Estimated by a model fitted to DFT

{"formula": "rock-salt titanium monocarbide", "sg": "#225", "case": "Ti-vacancy-assisted migration of Ti-site Re", "xc": "ML-r2SCAN", "migration barrier [eV]": 5.3}